Machine-learning estimates, not calculations

Task: estimate the ML-DFT-HSE06 result for the Ni–Cu complex (Ni_Hf–Cu_i) in monoclinic HfO2 (space group P21/c) (remark: shallow levels aren't counted).
Answer: (2+/+) CTL above the VBM 0.77 eV

Q: What does ML-predicted DFT-HSE06 give for interstitial Li next to interstitial O in monoclinic ZrO2 (space group P21/c) (remark: shallow levels aren't counted)?
A: The (+/-) CTL above the VBM is 2.15 eV.

Q: What does ML-estimated DFT-HSE06 give for the Cl–Ga complex (Cl_Si–Ga_Si) in 4H-SiC (remark: shallow levels aren't counted)?
A: The (2+/+) CTL above the VBM is 1.25 eV.

Q: What does ML-predicted DFT-HSE06 give for the Hf–H complex (Hf_Ga–H_i) in GaN (gallium nitride) (remark: shallow levels aren't counted)?
A: The (2+/0) CTL above the VBM is 2.1 eV.

Task: estimate the estimated DFT-HSE06 result for As on O's site next to Be on Al's site in alpha-Al2O3 (space group R-3c) (remark: shallow levels aren't counted).
Answer: (+/0) CTL above the VBM 2.51 eV

Task: estimate the ML-predicted DFT-HSE06 result for the Ge–Sc complex (Ge_Zr–Sc_Hf) in ordered Hf0.5Zr0.5O2 (space group Pc) (atomically ordered alloy) (remark: shallow levels aren't counted).
Answer: (+/0) CTL above the VBM 0.65 eV

Task: estimate the ML-predicted DFT-HSE06 result for P on N's site next to interstitial Co in wurtzite AlN (space group P63mc) (remark: shallow levels aren't counted).
Answer: (+/0) CTL above the VBM 4.46 eV

Task: estimate the surrogate DFT-HSE06 result for interstitial Fe next to interstitial Si in diamond cubic Si (space group Fd-3m) (remark: shallow levels aren't counted).
Answer: (0/-) CTL above the VBM 1.1 eV